Predictions of a model fitted to DFT for known or invented materials (not simulated directly)

Pt4Be3 in I-43d, (611) surface by ML-RPBE → RPBE ΔE_ads(*H) -0.4 eV
amorphous AlGeSeS (atomic ratio Al:Ge:Se:S = 7:29:47:17) by ML-r2SCAN+rVV10 (remark: a learned potential made the glass) → mass density (ρ) 3.9 g/cm³
In0.8125Al0.1875As/Hg0.5625Cd0.4375S0.75Te0.25 heterojunction grown on InAs0.875P0.125(001) by ML-HSE06 with spin–orbit coupling (remark: this method failed a lab check) → conduction band lineup (Hg0.5625Cd0.4375S0.75Te0.25 measured from In0.8125Al0.1875As) -0.4 eV
CsBrSe(210) in Pbca by ML-r2SCAN+rVV10 → surface energy σ 0.2 J/m2